A fitted model's guesses for materials that may not exist:

ML-r2SCAN meta-GGA run on BaGa2SnO6 (No. 15) finished: formation energy = -2.22 eV atom⁻¹
ML-r²SCAN+rVV10 run on Sr6As2PN (No. 14) finished: formation energy = -1.19 eV atom⁻¹
ML-r2SCAN meta-GGA run on AlRuO4 (No. 173) finished: formation energy = -1.94 eV atom⁻¹
ML-r²SCAN+rVV10 run on Tl2YInCl6 (No. 146) finished: formation energy = -1.74 eV atom⁻¹